Source of all values: a machine-learned model estimating the named method's output, not calculations or measurements. Some random noise has been added.

With exchange and correlation described by ML-predicted r2SCAN, the interfacial work of separation (both surfaces relaxed, impurity retained by the one that binds it more strongly) for the Cd(0001)-on-B-ended aluminium diboride-type NbB2(0001) interface carrying S at 0.29 monolayer coverage (remark: not checked against measurements) is 0.77 J/m².
Within the ML-predicted r2SCAN+rVV10 approximation, the relaxed work of separation (impurity left on the energetically preferred surface) for Ni(111) bonded to ZrO2(001) (tetragonal zirconia structure) with Al impurities at 1.3e15 cm⁻² in between (remark: this method failed a lab check: a work of adhesion's change between two substrates) takes the value about 1.9 J/m2.
Applied to Br substituting for Ge with an extra Ag atom between lattice sites as its nearest neighbour in germanium, ML-predicted HSE06 gives the neutral-pair binding energy (positive when the pair is more stable than its separate neutral parts) as about 2.1 eV.
Question: For the Cu interstitial as a nearest neighbour of Mo on the Ca sublattice in CaF2, what is the pair dissociation energy (energy needed to split the neutral pair into isolated neutral defects) in ML-predicted HSE06? Answer: 0.6 eV.
When LiNbO3(11-20) (lithium niobate structure) coated with Cd(0001), with Ti at a dose of 4.9e14 cm^-2 at the boundary (remark: not checked against measurements) is treated with ML-predicted r2SCAN, the relaxed separation work is 0.6 J/m².
Q: What is the ML-predicted HSE06 incremental interstitial binding energy for the S interstitial bound to a cluster of four Ge substituted next to a vacancy in Si (Fd-3m) (remark: all defects neutral)? A: about 4.4 eV.
For the 1NN complex of substitutional La on the Ge site with one S atom in place of a host Ge atom in Ge (remark: all defects neutral), ML-predicted HSE06 gives the defect-defect binding energy as 3.07 eV.
According to ML-predicted r2SCAN+rVV10, the work of separation (relaxed separated slabs minus the joined interface, per unit area, with the impurity on its preferred side) for In(101)/TiSi-ended Mn5Si3-type Ti5Si3(10-11) with F at 10.7 atoms per nm² between film and substrate (remark: this method has passed no lab check, and failed one on pairs that react) equals about 0.6 J/m².
For N-ended tungsten carbide-type TaN(10-12) covered first with 8.0 atoms of O per square nanometre and then with Cu(001) (remark: not checked against measurements), we find the ML-predicted r2SCAN relaxed film-substrate work of separation to be 1.08 J/m2.
